Estimated by a model fitted to DFT

crystal  theory  remark  work of separation W_sep [J m-2]
I4/mcm CuAl2(110) on Im-3m Ta(110)  ML-predicted r2SCAN+rVV10  -  3.88
cubic AcH₂(111) grown on rhombohedral PdCoO₂(0001)  ML-predicted r2SCAN+rVV10  -  4.77
interface between Co(0001) and Ti-ended Ti₅Si₃(101̄1) (Mn5Si3 structure)  ML-predicted r2SCAN+rVV10  this method has passed no lab check, and failed one on pairs that react  4.05
L12 VRh₃(111) grown on palmierite-type Ba₃P₂O₈(0001)  ML-predicted r2SCAN+rVV10  this method failed a lab check: work of separation  0.86
Pm-3m ScPt(110) on Fm-3m NaF(100)  ML-predicted r2SCAN+rVV10  this method failed a lab check: work of separation  0.83
413 MAX phase AlTi₄N₃(0001) grown on cubic SrTe(100)  ML-predicted r2SCAN+rVV10  this method failed a lab check: work of separation  1.29
Fm-3m YB12(111) on Cmce Ga(100)  ML-predicted r2SCAN+rVV10  -  2.28
cubic Laves phase YRh₂(100) grown on hexagonal Re(101̄0)  ML-predicted r2SCAN+rVV10  -  3.96
Pm-3m ZrRh3(110) on P63mc MoN(10-10)  ML-predicted r2SCAN+rVV10  -  3.85
hexagonal Mo₂GaC(0001) grown on tetragonal NbAs(001)  ML-predicted r2SCAN+rVV10  -  5.06
hexagonal NbSe₂(0001) grown on CuAu-type NbIr(101)  ML-predicted r2SCAN+rVV10  -  2.16
tetragonal Ta₄N₅(100) grown on orthorhombic LaAsTe(100)  ML-predicted r2SCAN+rVV10  this method failed a lab check: work of separation  1.32